Rough figures, taken from calculations and perturbed at random.

The table lists the approximate r²SCAN with HSE06 band edges Schottky barrier to the conduction band for NbB2 on AlN(0001) (remark: this method failed its lab check) as 2.97 eV.
We report the approximate DFT (r2SCAN) E(solute at interface) − E(solute in bulk InP) for Sb substituting for As or P at the In₀.₅Al₀.₅As/InP(001) interface (1.43×10¹⁴/cm²) as about 0.00 eV.
Method: approximate r²SCAN+rVV10 with HSE06 band edges; property: Ec(La₂Si₂O₇) - Ec(WS₂); structure: the La₂Si₂O₇(011)/WS₂(0001) heterojunction; value: about 4.69 eV.
The approximate PBE0 prediction for the transition level ε(+1/0) measured from the VBM of the vacancy–vacancy complex (V_O–V_O) in wurtzite beryllium oxide (P6₃mc, hexagonal) is 4.22 eV.
Using approximate DFT (r2SCAN), we find that the grain boundary segregation energy per defect for a Σ3 (110) twist boundary in copper with interstitial sulfur at position 1 is -0.87 eV.
With approximate DFT (r2SCAN), the free energy of grain boundary segregation for a solid solution of germanium in platinum at a temperature of 650 K is -0.5 eV.
The approximate DFT (r2SCAN) result for the free energy of grain boundary segregation of a solid solution of hydrogen in molybdenum at a temperature of 600 K is -1.03 eV.
Note that the approximate hybrid DFT (HSE06) Eb (p-type limit, EF = Ev, isolated defects minus complex) for the hydrogen–hydrogen complex (Hᵢ–Hᵢ) in 2H-tungsten disulfide is about 0.75 eV.
For the Schottky barrier to the conduction band of Tb on top of 3C-SiC(110) (remark: this method failed its lab check; 4f levels left out), approximate r²SCAN with HSE06 band edges yields 0.92 eV.
Note that the approximate r²SCAN+rVV10 with HSE06 band edges Schottky barrier to the conduction band for IrO₂(100) deposited on BeSe(110) (remark: this method failed a lab check: a barrier's change between two metals on one substrate) is about 2.1 eV.
For the GeS(100)/MgF₂(101) heterojunction, the Ev(GeS) - Ev(MgF₂) expected from approximate r²SCAN+rVV10 with HSE06 band edges is about 5.2 eV.
The approximate DFT (r2SCAN) value of the E(solute at interface) − E(solute in bulk GaN) for Sn substituting for Ga or In at the In₀.₂₅Ga₀.₇₅N/GaN(0001) interface (0.95×10¹⁴/cm²) is -0.28 eV.
What does approximate hybrid DFT (HSE06) give for the Eb (neutral defects, isolated defects minus complex) of the hafnium–vacancy complex (Hf_Al–V_Al) in rhombohedral perovskite LAO? about 4.6 eV.
According to approximate hybrid DFT (HSE06), the Eb (neutral defects, isolated defects minus complex) for the scandium–silicon complex (Sc_Ga–Si_Ga) in gallium nitride equals about -0.20 eV.
